Q: What does ML-r²SCAN+rVV10 give for amorphous Ag61Mg22Ba17 oxide (remark: a learned potential made the glass)?
A: The E-modulus is 59 GPa.